The numbers that follow are not calculations or measurements: all are machine-learned estimates of what the specified method would give. Some random noise has been added.

As for an extra Cr atom between lattice sites at the interface of Ge(110) with an overlayer of ZrGe2 (remark: an idealized interface), the segregation energy (negative when the best interface site is more stable than a site inside the semiconductor) with ML-predicted r2SCAN comes out at -2.35 eV.
The predicted bulk-to-interface transfer energy (dopant energy at the best interface site minus that in the semiconductor) for W on Si(001) with one Hf atom in an interstitial position at the interface (remark: an idealized interface), using ML-predicted r2SCAN, is -2.6 eV.
We report the ML-predicted r2SCAN energy of segregation (dopant at the optimal interface site minus dopant in the semiconductor) for a single Sn atom replacing Ge at the interface between CaGe and Ge(001) (remark: an idealized interface) as about -0.29 eV.
Property: segregation energy (dopant energy at the best interface site minus that inside the semiconductor); system: one Pd atom in an interstitial position at the interface of Si(111) with an overlayer of Nb3In (remark: an idealized interface); ML-predicted r2SCAN value: -1.9 eV.
The table lists the ML-predicted r2SCAN segregation energy per atom (most stable interface position minus a position inside the semiconductor) for Ga substituting for Ge at an interface site in the ScCu2Ga/Ge(001) stack (remark: an idealized interface) as -0.6 eV.
For one Be atom in place of a host Ge atom in the interfacial region of Tl (hcp)/Ge(111) (remark: an idealized interface), we find the ML-predicted r2SCAN segregation energy (negative when the best interface site is more stable than a site inside the semiconductor) to be -0.3 eV.
Within the ML-predicted r2SCAN approximation, the bulk-to-interface segregation energy for substitutional C at the TiNi2Ga/Si(001) interface (remark: an idealized interface) takes the value about -0.7 eV.
The ML-predicted r2SCAN result for the dopant segregation energy of amorphous Dy2O3 on SiGe(001) with a single Pd interstitial at the interface (remark: an idealized interface; a learned potential made the glass) is -0.81 eV.
ML-predicted r2SCAN | an interface between Zn and Si(111) containing Sb at a site normally held by Si (remark: an idealized interface) | bulk-to-interface segregation energy | about -1.11 eV
The ML-predicted r2SCAN functional places the solute segregation energy (energy with the dopant at its preferred interface site less that with it in the semiconductor) for a substitutional In atom placed at the NbIr-on-SiGe(001) interface (remark: an idealized interface) at -0.7 eV.
ML-predicted r2SCAN puts the dopant segregation energy (positive if the dopant prefers the semiconductor interior to every interface site) for a single Zn interstitial at the junction of Ag and Ge(001) (remark: an idealized interface) at -1.9 eV.
Turning to interstitial Mn at the buried interface of TaC (rock salt)-covered Ge(110) (remark: an idealized interface), the ML-predicted r2SCAN best-site segregation energy (interface minus semiconductor interior) amounts to -3.5 eV.
Here the segregation energy for YTe (relaxed from COD 9008769) on Si(111) with one Be atom in place of a host Si atom at the interface (remark: an idealized interface) is given by ML-predicted r2SCAN as -1.7 eV.
In ML-predicted r2SCAN, the segregation energy per atom (most stable interface position minus a position inside the semiconductor) associated with the Zn-on-Ge substitution at the interface that Ge(110) forms with Mo3Ge (remark: an idealized interface) is -1.0 eV.
Method: ML-predicted r2SCAN; property: segregation energy (final minus initial energy as the dopant leaves the semiconductor interior for the best interface site); structure: Ni at an interstitial site at the interface that Si(111) forms with Mo3Si (A15) (remark: an idealized interface); value: -1.3 eV.
In ML-predicted r2SCAN, the dopant segregation energy associated with Te on the Si sublattice at the interface of Si(001) with an overlayer of K (remark: an idealized interface) is -2.69 eV.
In this work, the minimum segregation energy (interface minus semiconductor interior, at the most favourable site) for one Pt atom in an interstitial position at an interface site in the amorphous Al0.8Y0.2O1.5/Ge(001) stack (remark: an idealized interface; a learned potential made the glass) at the ML-predicted r2SCAN level is -1.1 eV.
